1. defect-spinel aluminium sulphide, Br on the S site (BrS): ML-r2SCAN with HSE06 band edges (remark: further charges may be stable) trap level E_t − E_v (0/1+) 2.52 eV
2. Y2Zn2Se (R-3m): ML-r2SCAN meta-GGA G-modulus 39.3 GPa
3. monolayer GaTe on 1T-TaSe2: ML-r2SCAN+rVV10 with HSE06 band edges (remark: this method failed a lab check) n-type Schottky barrier 1.27 eV
4. CsPbF5 (Imma): ML-HSE06 hybrid DFT high-frequency dielectric constant 2.16
5. trinickel silicide (111) on top of silicon disulfide (110): ML-r2SCAN+rVV10 (remark: this method failed a lab check) work of interfacial separation 0.60 J/m2
6. titanium cobalt antimonide (110)/hafnium silicate (110) stack: ML-r2SCAN+rVV10 with HSE06 band edges barrier height for holes going from TiCoSb to HfSiO4 4.25 eV
7. melt-quenched amorphous Si0.83Y0.17O1.92: ML-r2SCAN meta-GGA (remark: a learned potential made the glass) estimated bandgap with tail states 4.86 eV
8. barium fluorozirconate (BaZrF6) (Cmme), (023) surface, from the bulk band edges: ML-HSE06 hybrid DFT ionisation energy 10.49 eV
9. GdSc3O6 (R-3m), carriers: holes: ML-HSE06 with spin-orbit coupling where it matters, averaged at 300 K, over all directions average effective mass of holes with the HSE06 hybrid functional 1.63 m0
10. Ca4SnS5 (I4/mmm): ML-r2SCAN+rVV10, quasi-harmonic to first order α_V/3 at 300 K (r2SCAN) 15.2 ppm/°C
11. Ra2SrCl6 (P-1): ML-r2SCAN+rVV10 electron band mass 0.50 m0
12. KRhTeO6 (P312): ML-HSE06 hybrid DFT estimated band gap E_g 1.77 eV